Surrogate-model predictions

P4/nmm ZrSiS(001) on I-42d CuBS2(101) / surrogate r²SCAN+rVV10 (remark: this method failed a lab check: work of separation) / separation work 0.6 J m⁻²
AlAs(110) (F4̄3m)/Ga₂Se₃(010) (Cc) interface / surrogate r²SCAN+rVV10 / separation work 1.4 J m⁻²
K(110) coating on α-cristobalite-structured SiO₂(101) / surrogate r²SCAN+rVV10 (remark: this method failed a lab check: a work of adhesion's change between two substrates) / ideal work of separation (W_sep) 0.4 J m⁻²
CoGe(001) (C2/m)/SrCN₂(011̄2) (R3̄m) interface / surrogate r²SCAN+rVV10 (remark: this method failed a lab check: work of separation) / separation work 1.2 J m⁻²